Estimated by a model fitted to DFT

hexagonal Ru(10-10)/tetragonal TiSb2(110)
functional: estimated r2SCAN+rVV10
ideal work of separation (W_sep): 3.6 J/m²

I41/amd YSi2(001) on Fd-3m ZrW2(100)
functional: estimated r2SCAN+rVV10
ideal work of separation (W_sep): 4.6 J/m²

hexagonal Mo2GaC(0001)/normal spinel MgIn2S4(100)
functional: estimated r2SCAN+rVV10
remark: this method failed a lab check: work of separation
ideal work of separation (W_sep): 2.6 J/m²

trigonal SnSe2(0001)/cubic GaP(111)B
functional: estimated r2SCAN+rVV10
ideal work of separation (W_sep): 0.5 J/m²

hexagonal Hf(0001)/orthorhombic LaRhO3(110)
functional: estimated r2SCAN+rVV10
remark: this method failed a lab check: work of separation
ideal work of separation (W_sep): 5.5 J/m²

tetragonal Ta2Ni(110)/hexagonal PdTe(10-10)
functional: estimated r2SCAN+rVV10
ideal work of separation (W_sep): 3.3 J/m²

cubic RuAl(110)/rhombohedral double perovskite Ba2BiSbO6(11-20)
functional: estimated r2SCAN+rVV10
remark: this method failed a lab check: work of separation
ideal work of separation (W_sep): 2.4 J/m²

tetragonal MgF2(110)/trigonal Er2O2Se(0001)
functional: estimated r2SCAN+rVV10
ideal work of separation (W_sep): 0.9 J/m²

hexagonal NdGa2(10-11)/tetragonal Sn(100)
functional: estimated r2SCAN+rVV10
ideal work of separation (W_sep): 1.6 J/m²

marcasite-type NiSb2(101)/body-centered cubic K(110)
functional: estimated r2SCAN+rVV10
ideal work of separation (W_sep): 1.1 J/m²

CsCl-type TbMg(110)/TaN(10-11) (P-62m)
functional: estimated r2SCAN+rVV10
ideal work of separation (W_sep): 2.7 J/m²

cubic SnF3(100)/loellingite FeAs2(101)
functional: estimated r2SCAN+rVV10
ideal work of separation (W_sep): 0.5 J/m²

orthorhombic PtGeSe(010)/stannite-type Cu2CdSnTe4(001)
functional: estimated r2SCAN+rVV10
ideal work of separation (W_sep): 0.8 J/m²

orthorhombic ZrGe2(010)/orthorhombic NiSi(011)
functional: estimated r2SCAN+rVV10
ideal work of separation (W_sep): 2.7 J/m²

Fd-3m Bi2Sn2O7(110) on Fm-3m Rb2TeCl6(100)
functional: estimated r2SCAN+rVV10
ideal work of separation (W_sep): 0.2 J/m²

tetragonal Bi2O2Te(103)/rhombohedral KLuS2(10-14)
functional: estimated r2SCAN+rVV10
ideal work of separation (W_sep): 0.9 J/m²